# Properties predicted by machine learning for real and hypothetical materials (not calculations)

GaCuSeS in Cc, No. 9, S vacancy by ML-DD-RSH-CAM (remark: further charges may be stable) → (0/1-) thermodynamic transition level above the valence band edge 1.8 eV
AgHf2(PS4)3 in P21, (001) surface, from the bulk band edges by ML-r2SCAN → ionization potential (IP) 6.3 eV
LaPtGa5 in P4/mmm by ML-r2SCAN → B0 83 GPa
Pt6LaY2 in C2/c, No. 15 by ML-r2SCAN → B0 139 GPa
β-Al1.5In0.5O3/β-Al0.25In0.25Ga1.5O3 on β-Al0.75Ga1.25O3(−201) by an ML model of a dielectric-dependent hybrid + spin-orbit coupling (remark: this method failed a lab check) → conduction band offset ΔEc (positive if lower in β-Al1.5In0.5O3) -0.9 eV
osmium in platinum at 900 K by ML-r2SCAN → segregation free energy at grain boundaries (ΔF_seg) 0.0 eV
SNi3 in Pm-3m, (111) surface by ML-r2SCAN → ΔE_ads(H2O) at the r²SCAN level -0.5 eV
InAl2As3 in Cc, (20-1) surface by ML-r2SCAN → surface energy γ 0.8 J m⁻²
Y3Zr5As8 in R-3m, No. 166 by ML-r2SCAN+rVV10 → ΔEf -1.5 eV/atom
CuYEuSeS2 in Cmcm, No. 63 by ML-r2SCAN → predicted band gap 0.1 eV
junction between CdTe0.3125S0.6875 and GaSb, pseudomorphic on GaSb(001) by ML-HSE06 + spin-orbit coupling (remark: this method failed a lab check) → valence band offset ΔEv (positive if lower in GaSb) -1.2 eV
GaTeCl in Pnnm, No. 58, Al at the Ga position, in the growth limit that most favours this defect by ML-r2SCAN+rVV10 with HSE06 band edges (remark: further charges may be stable) → formation energy with the Fermi level at midgap 0.3 eV